# Surrogate-model predictions for real and hypothetical materials (not first-principles results)

Task: estimate the ML-r2SCAN result for rhombohedral Sc₂Ru₃Si (space group R3̄m, No. 166).
Answer: worst-axis ρ0λ 17 ×10⁻¹⁶ Ω m²